Predictions of a model fitted to DFT for real and hypothetical materials (not first-principles results):

According to ML-r2SCAN meta-GGA, Hf12Mo4N15 (P4/mmm, no. 123) has a plasma frequency of 4.8 eV.
According to ML-r2SCAN, from the Fermi surface, NiSn3AsRu (I4/mcm, no. 140) has a mean plasma frequency of 3.7 eV.
At the ML-r2SCAN meta-GGA level, Ca2Nb8O11 (Fmm2, no. 42) shows a plasma frequency of 2.0 eV.
According to ML-r2SCAN meta-GGA, Zn2Cu2Si2NiRh (P1, no. 1) has a plasma frequency of 5.0 eV.
According to ML-r2SCAN meta-GGA, ZrRuGa5 (P4/mmm, no. 123) has a plasma frequency of 5.2 eV.
According to ML-r2SCAN meta-GGA, UNi2 (Fd-3m, no. 227) has a plasma frequency of 2.6 eV.
According to ML-r2SCAN meta-GGA, HfGa4Ru (C2/m) has a plasma frequency of 3.7 eV.
At the ML-r2SCAN meta-GGA level, LaFe3Ga4 (P4/mmm, no. 123) shows a plasma frequency of 3.0 eV.
At the ML-r2SCAN meta-GGA level, Ir2VGa (P4/mmm, no. 123) shows a plasma frequency of 5.0 eV.
At the ML-r2SCAN meta-GGA level, Mn4NiIr2Ga (I-4m2, no. 119) shows a plasma frequency of 3.0 eV.
At the ML-r2SCAN meta-GGA level, Ti4Ge2C3 (R-3m, no. 166) shows a plasma frequency of 4.2 eV.
At the ML-r2SCAN meta-GGA level, Hf2Sc3Cu2GePd (P3, no. 143) shows a plasma frequency of 2.0 eV.